# Learned estimates of DFT results for possibly hypothetical materials (not simulated directly)

glassy (MgO)0.392(Al2O3)0.19(SiO2)0.342(Na2O)0.076 / ML-r²SCAN+rVV10 (remark: a learned potential made the glass) / per-atom formation energy: -3.00 eV per atom
BaAcGaSi (P4/n, No. 85) / ML-r2SCAN / ħω_p: 1.87 eV
4H-SiC channel with an amorphous Sn0.8Lu0.2O1.9 dielectric / ML-r²SCAN with hybrid band edges (remark: a learned potential made the glass; this method failed a lab check) / ΔEc (barrier for electrons): -1.77 eV
CaAl4O7 (C2/c), Al and Ca on each other's sites, charge: 0 / ML-r2SCAN / antisite pair formation energy (nearby sites): 3.93 eV